Estimates, from a fitted model

Each compound, then its ML-estimated characteristic Debye temperature [K]
BaPGe₃: 275
BSnTe3: 166
Nb₇.₀₉Fe₅.₉₁: 402
NiTeSe: 233
SiMoPt: 360
Eu₂LiGaGe₂ (Pnma, no. 62): 255
ZrAlAg₂: 243
Eu₃Fe₃Pd₄: 197
RbDySe2: 220
Cr₂NSi: 664
YReB₄: 666
TbSnIr₀.₀₂Pd₁.₉₈: 213
NbSnTi: 289
Zr₅Ge₂.₆₁Ru₀.₃₉: 334
Al1.02Fe0.834Cu0.1022Zn0.0438: 548
Sr₂Sb₂MgZn₂S₂ (I4/mmm, no. 139): 247
InAgNi₂Se₄ (F4̄3m, no. 216): 180
Zr₂Sc₂RhOBr₃: 244
KCdBi (P4/nmm): 144
Nb₀.₈Co₀.₉Rh₀.₁Sb: 362
Mo4Nd2Sc3C3: 337
CuIr₂Cd₃.₉S₀.₁: 234
Li₄BNi₃O₈ (R3̄m, no. 166): 512
Hg₁.₂Ca₀.₈Os₂O₇: 349
Cu₂.₉₅Ag₀.₀₅SbSe₄: 236
I₀.₂₄Ir₁.₇₆: 301
Te₃W: 139
Ti2Zn3SiO5: 468
Pd₃Bi: 195
Ni1.125Co0.125Ge: 366
KCu₂P₂: 302
RhPS₃: 238